Surrogate-model predictions

Task: estimate the estimated HSE06 result for a complex of substitutional fluorine on the selenium sublattice and a sodium interstitial in bulk 2H-WSe2.
Answer: binding energy (positive if they attract) (Fermi level at the conduction band's bottom) 0.69 eV